YZnInSe$_{3}$ (space group Pc, no. 7) was studied in ML-r2SCAN, where its static relative permittivity equals 26.1.
Na$_{3}$La$_{3}$PaS$_{8}$ (space group R-3m, no. 166) was studied in ML-r²SCAN and r²SCAN+rVV10, where its static relative permittivity equals 13.0.
Within ML-r²SCAN and r²SCAN+rVV10, Ba6La2In2Te9Se3 (space group P-1) is found to have a static relative permittivity of 14.1.
Na$_{2}$Ce$_{2}$Te$_{9}$P$_{4}$Se$_{3}$ (space group Pm-3m, no. 221) was studied in ML-r²SCAN and r²SCAN+rVV10, where its static relative permittivity equals 18.4.
LiPuO3 (space group P6122) was studied in ML-r²SCAN+U and HSE06, where its static relative permittivity equals 17.5.
Within ML-r2SCAN, Sr$_{14}$HfAl$_{12}$PbO$_{36}$ (space group R-3, no. 148) is found to have a static relative permittivity of 13.9.
Within ML-r²SCAN and r²SCAN+rVV10, La$_{2}$CuS$_{4}$ (space group P2$_{1}$/c, no. 14) is found to have a static relative permittivity of 20.8.
Within ML-r²SCAN+U, Al2P4O13 (space group C2/m) is found to have a static relative permittivity of 5.54.